{"compound": "CuAsO4", "space_group": "C2/m", "system": "at 300 K", "method": "ML-r²SCAN+rVV10", "isotopically pure lattice thermal conductivity [W/(m K)]": 49}
{"compound": "Zn(0001) in contact with rock salt-type BaO(001)", "method": "ML-r²SCAN+rVV10 with HSE06 band edges", "electron barrier [eV]": 1.25}
{"compound": "Ga₃Nb₅B(11-22) slab", "space_group": "P6₃/mcm", "method": "ML-r2SCAN meta-GGA", "surface energy [J/m2]": 2.41}
{"compound": "Na₂SbF₅", "space_group": "Cmcm", "method": "ML-HSE06 hybrid DFT", "electronic permittivity": 2.15}